Machine-learned estimates follow: all values approximate what the named method would give, and none is a calculation or measurement. Some random noise has been added.

Estimated segregation energy (negative when the best interface site is more stable than a site inside the semiconductor) for the aluminum interstitial at the interface that Si(001) forms with AuSn (remark: an idealized interface) (ML-predicted r2SCAN meta-GGA): -2.2 eV.
Evaluating the E$_{b}$ (neutral defects, energy released on pairing) for a substitutional strontium impurity complexed with a chromium interstitial in germanium (Ge) with ML-predicted HSE06 hybrid DFT gives 2.2 eV.
The short answer is that the ML-predicted HSE06 hybrid DFT pairing energy for neutral pair from neutral constituents (positive if bound) for the nitrogen-nickel pair (N_O–Ni_i) in tetragonal germanium oxide is 3.2 eV.
For Cr(110) deposited over hydrogen at a coverage of 2/3 ML on VSi-terminated V3Si(001) (A15 structure) (remark: not checked against measurements), the relaxed adhesion energy (work per area to split the interface, minimized over which surface keeps the impurity) at the ML-predicted r2SCAN meta-GGA level of theory is 3.9 J m-2.
Within ML-predicted HSE06 hybrid DFT, the attachment energy (one extra neutral interstitial joining a neutral cluster, positive if bound) for the defect in diamond-cubic Ge (Fd-3m) made by adding one hafnium atom in an interstitial position to a vacant site bordered by three Bi in substitutional positions comes to 1.4 eV.
In the case of SnO2(101) (rutile structure) coated with Pd(001), with an amount of oxygen equivalent to 0.85 ML at the boundary (remark: not checked against measurements), the impurity-modified work of separation from ML-predicted r2SCAN meta-GGA is about 1.0 J m-2.
With ML-predicted r2SCAN meta-GGA, the interfacial segregation energy for one zinc atom in an interstitial position sitting between the Gd film and the SiGe(001) surface (remark: an idealized interface) is -2.4 eV.
For a film of NiAl(110) on Mo5Si3(101) (W5Si3 structure) with a sheet density of 7.7e14 manganese atoms per cm² at the interface (remark: this method has passed no lab check, and failed one on pairs that react), the ML-predicted r2SCAN+rVV10 work of separation (relaxed, with the impurity staying on whichever surface gives the lower energy) is 3.6 J m-2.
Estimated work of separation after relaxation for the Sn(100)/CeO2(111) (fluorite structure) stack with an amount of chromium equivalent to 1/3 ML between the layers (remark: not checked against measurements) (ML-predicted r2SCAN meta-GGA): about 1.0 J m-2.
The predicted work of adhesion (energy per area to part the interface into relaxed surfaces, leaving the impurity where the energy is lower) for an overlayer of W(110) on Pd2Si(0001) (Fe2P structure) with hydrogen at an areal density of 12.5 nm^-2 at the buried interface (remark: this method has passed no lab check, and failed one on pairs that react), using ML-predicted r2SCAN+rVV10, is about 1.98 J m-2.
